Machine-learning estimates, not calculations

Calculations on the -2 state of C on interstitial sites in Si3N4 [P63/m] (β-phase) with surrogate HSE06 yield an activation energy for migration of 1.23 eV.